ML-r2SCAN predicts that the (110) surface of Ag3Sn2Si3P6 (I-43m) has a γ_surf of 0.91 J/m^2.
ML-r2SCAN and r2SCAN+rVV10 gives Fr3Cr6Br7Cl14 (Pnnm, orthorhombic) a static dielectric constant κ of 6.21.
ML-r2SCAN predicts that Rb3Li(BF4)4 (P-4m2, tetragonal) has an optical dielectric constant of 1.86.
ML-r2SCAN+rVV10 gives Zr37O40.9N22 glass (remark: a learned potential made the glass) a Young's modulus of 150 GPa.
ML-HSE06 predicts that gallium-germanium-silicon-sulfur glass (7 at.% Ga, 26 at.% Ge, 5 at.% Si and 62 at.% S) (remark: a learned potential made the glass) has a predicted bandgap without tail states of 2.81 eV.
ML-r2SCAN predicts that KRb3Ga5BiCO13 (P212121, orthorhombic) (temp. 300 K) has an isotopically pure lattice thermal conductivity of 0.70 W/m·K.
ML-r2SCAN predicts that Na2Ca3Y2F14 (C2/c, monoclinic) (remark: without LO-TO splitting) has a highest phonon wavenumber at q = 0 (without LO–TO splitting) of 469 cm⁻¹.
ML-r2SCAN with HSE06 band edges predicts that a titanium-on-indium antisite in In2Ti2O7 (C2/m, monoclinic) (remark: further charges may be stable) has a transition level ε(0/+) measured from the VBM of 3.89 eV.